Predictions of a model fitted to DFT:

GdO$_{6}$ScW (space group #33) by ML-r²SCAN => conduction-band density-of-states effective mass 3.9 mₑ
Ba$_{2}$BeO$_{4}$Sr (space group #14) by ML-r²SCAN+rVV10 => conduction-band density-of-states effective mass 0.99 mₑ
Co2CdO6 (space group Cmce) by ML-r²SCAN+U+rVV10 => conduction-band density-of-states effective mass 8.2 mₑ
Ba$_{2}$NbO$_{6}$Rh (space group #225) by ML-r²SCAN => conduction-band density-of-states effective mass 2.8 mₑ
Cs2Re2S5 (space group R-3c) by ML-r²SCAN+rVV10 => conduction-band density-of-states effective mass 5.6 mₑ
As$_{4}$Fe$_{3}$O$_{16}$V (space group #15) by ML-r²SCAN+U => conduction-band density-of-states effective mass 13.0 mₑ
F$_{2}$O$_{4}$P$_{2}$Xe (space group #2) by ML-r²SCAN+rVV10 => conduction-band density-of-states effective mass 2.67 mₑ
B$_{15}$H$_{15}$N$_{5}$O$_{4}$ (space group #2) by ML-r²SCAN+rVV10 => conduction-band density-of-states effective mass 5.9 mₑ